Estimated by a model fitted to DFT

compound	method	work of separation (WoS) [J m-2]
rock-salt NiO(100) on top of chalcopyrite MgGeP2(001)	ML-predicted r2SCAN+rVV10	0.73